Surrogate-model predictions

Within ML-predicted r2SCAN+rVV10, a film of Ru(0001) on TlInSe2(100) (remark: this method failed a lab check: work of separation) is found to have an interfacial work of separation of 1.62 J/m^2. Within ML-predicted r2SCAN+rVV10, a film of BeTe(111)B on As2Te3(100) is found to have an interfacial work of separation of 0.14 J/m^2. Within ML-predicted r2SCAN+rVV10, I4/mmm In(110) on Im-3m W(111) is found to have an interfacial work of separation of 3.06 J/m^2. Fm-3m Pd(111) on Cmcm YGe(001) was studied in ML-predicted r2SCAN+rVV10, where its interfacial work of separation equals 3.48 J/m^2. Within ML-predicted r2SCAN+rVV10, a film of NiSb(10-11) on MnPd(110) is found to have an interfacial work of separation of 2.83 J/m^2. a film of TiAlN2(001) [rock salt (100)] on OsP2(101) was studied in ML-predicted r2SCAN+rVV10 (remark: this method failed a lab check: work of separation), where its interfacial work of separation equals 2.61 J/m^2. Within ML-predicted r2SCAN+rVV10, a film of PtSe2(0001) on BeSe(111)A (remark: this method failed a lab check: work of separation) is found to have an interfacial work of separation of 0.49 J/m^2. Within ML-predicted r2SCAN+rVV10, the interface between Ce(111) and YPO4(100) (remark: this method failed a lab check: a work of adhesion's change between two substrates) is found to have an interfacial work of separation of 1.27 J/m^2. a film of Ta5Ge3(110) on Os(0001) was studied in ML-predicted r2SCAN+rVV10, where its interfacial work of separation equals 5.12 J/m^2. a film of Ni3B(001) on YbIn(100) was studied in ML-predicted r2SCAN+rVV10, where its interfacial work of separation equals 3.19 J/m^2. Within ML-predicted r2SCAN+rVV10, a film of YB4(001) on PdGa(110) is found to have an interfacial work of separation of 2.96 J/m^2. Within ML-predicted r2SCAN+rVV10, a film of BaSe(100) on AgInO2(01-12) is found to have an interfacial work of separation of 0.79 J/m^2. Within ML-predicted r2SCAN+rVV10, a film of RuO2(100) on LaRh(010) is found to have an interfacial work of separation of 2.64 J/m^2. a film of BaMg2As2(0001) on AlSb(111)B was studied in ML-predicted r2SCAN+rVV10, where its interfacial work of separation equals 1.08 J/m^2. a film of WN(10-10) on Nb2O5(100) was studied in ML-predicted r2SCAN+rVV10 (remark: this method failed a lab check: work of separation), where its interfacial work of separation equals 1.04 J/m^2. a film of Ag2ZnSnS4(110) on Sr2ZnN2(110) was studied in ML-predicted r2SCAN+rVV10, where its interfacial work of separation equals 0.95 J/m^2.